Within ML-r²SCAN+rVV10, K₂LiBr₃ [P3̄m1, trigonal] is found to have an in-plane (ab) electron effective mass of 0.39 mₑ.
Within ML-r2SCAN, Ag₂TiF₆ [P6̄2m, hexagonal] is found to have an in-plane (ab) electron effective mass of 8.9 mₑ.